VMgB4 [Pbam, no. 55] | ML-DFT (r2SCAN) | plasma energy ħω_p 2.2 eV
Ba9Hf2Zn3Sn4Ge6N3 [P3m1] | ML-DFT (r2SCAN) | plasma energy ħω_p 1.7 eV
FeNiPt [Cm] | ML-DFT (r2SCAN) | plasma energy ħω_p 5.6 eV
Sc2MnRh5Mg2 [P-4m2] | ML-DFT (r2SCAN) | plasma energy ħω_p 3.8 eV